A fitted model's guesses for known or invented materials (not simulated directly):

ML-r²SCAN+rVV10 run on NaYZn2Te2Se2 (space group P-3m1), (01-12) surface finished: ionization potential = 5.1 eV
ML-r2SCAN run on Sr2OBr2 (space group P21/c, monoclinic), (100)-oriented surface finished: ionization potential = 5.9 eV
ML-r²SCAN+rVV10 run on Y2ZnTi2S7 (space group C2/m, monoclinic), (10-1)-oriented surface finished: ionization potential = 4.8 eV
ML-r²SCAN+U run on YNb3O6 (space group Cm, monoclinic), (20-1)-oriented surface finished: ionization potential = 3.9 eV
ML-r2SCAN run on LiCO2 (space group P21/c), (001) surface finished: ionization potential = 6.5 eV
ML-r²SCAN+rVV10 run on ScAlSe3 (space group R-3, rhombohedral), (2-1-16)-oriented surface finished: ionization potential = 6.2 eV
ML-r2SCAN run on Ca9La6Al6Re2Tc2O35 (space group C2/m, monoclinic), (001)-oriented surface finished: ionization potential = 3.3 eV
ML-r²SCAN+rVV10 run on CsCuBrCl (space group Cmcm, orthorhombic), (130)-oriented surface finished: ionization potential = 4.0 eV
ML-r2SCAN run on RbNaGdNbO5 (space group P4/nmm, tetragonal), (101)-oriented surface finished: ionization potential = 4.1 eV
ML-r2SCAN run on NaLi3Si6 (space group Pnma, orthorhombic), (001)-oriented surface finished: ionization potential = 3.2 eV
ML-r²SCAN+U+rVV10 run on CuPb3O5 (space group P21/c, monoclinic), (100)-oriented surface finished: ionization potential = 5.2 eV
ML-r2SCAN run on Na2CdGeO4 (space group C2221, orthorhombic), (010)-oriented surface finished: ionization potential = 5.1 eV
ML-r²SCAN+rVV10 run on K2SnTe5 (space group I4/mcm), (103) surface finished: ionization potential = 4.1 eV
ML-r²SCAN+U run on Sr2CoTeO6 (space group I4/m, tetragonal), (101)-oriented surface finished: ionization potential = 4.6 eV
ML-r²SCAN+rVV10 run on CsBeInAs2 (space group I-4m2), (001) surface finished: ionization potential = 1.4 eV
ML-r2SCAN run on ferric arsenate (space group Cmcm, orthorhombic), (001)-oriented surface finished: ionization potential = 6.9 eV